Calculated results with some random noise added

- baddeleyite-type HfO2, Ba on Hf's site next to Y on Hf's site: approximate HSE06 (remark: the host may rearrange around Ba_Hf–Y_Hf(+2); Ba_Hf–Y_Hf(0) has rearranged away from the named sites; the host may rearrange around Ba_Hf–Y_Hf(0)) +2/0 thermodynamic level (from VBM) 0.14 eV
- wurtzite GaN [P63mc], nearest-neighbor pair of a Li_Ga substitution and Cd in place of one Ga atom: approximate HSE06 (remark: the host may rearrange around Cd_Ga–Li_Ga(0)) transition level above valence band (0/-2) 0.76 eV